Output of a DFT surrogate for real and hypothetical materials (not first-principles results)

Within ML-r2SCAN with HSE06 band edges, Al_{Zn} in FO3TaZn [P-1] (remark: further charges may be stable) is found to have a transition level above valence band (+1/0) of 5.0 eV.